Machine-learning estimates, not calculations

estimated HSE06 run on zinc-blende InP (F-43m), Ga on P's site next to Hf on In's site finished: binding energy (attraction positive) for Ga_P(-1) + Hf_In(+1) → Ga_P–Hf_In(0) = 0.56 eV
ML-HSE06 run on 2H-WSe2 (P63/mmc), first-neighbour pair formed by an interstitial Na atom and I substituting for Se finished: binding energy (positive if they attract) (I_Se(+1) + Na_i(+1) + 2 e⁻ → I_Se–Na_i(0)) = -0.45 eV